| formula | space group | method | lowest plasmon energy [eV] |
|---|---|---|---|
| La5Ag2Zn | No. 140 | ML-r²SCAN | 10.6 |
| Ca3Zn2Ag4 | No. 12 | ML-r²SCAN | 8.5 |
| Y2Zn3In3 | Pmmm | ML-r²SCAN | 12.7 |
| PdPtRuGe | No. 216 | ML-r²SCAN | 19.3 |
| LaZrMo | No. 129 | ML-r²SCAN | 11.1 |
| ScHfAlCo | No. 216 | ML-r²SCAN | 15.1 |
| Ca3PdIn3Ge2 | No. 189 | ML-r²SCAN | 12.7 |
| Rh2PtCu | I-4m2 | ML-r²SCAN | 15.5 |
| Au2InGeSe4 | No. 82 | ML-r²SCAN | 13.3 |
| Mg3Ru | Cmcm | ML-r²SCAN | 12.8 |
| MgAl4 | No. 139 | ML-r²SCAN | 14.7 |
| Ba5As3 | No. 65 | ML-r²SCAN | 8.5 |
| PdCoMn2 | No. 26 | ML-r²SCAN | 11.5 |
| La4Pr6Zn7Sn17 | No. 8 | ML-r²SCAN | 13.1 |
| NaIr4Si4 | No. 123 | ML-r²SCAN | 21.3 |
| Zr2ScCu2 | P4/mbm | ML-r²SCAN | 14.4 |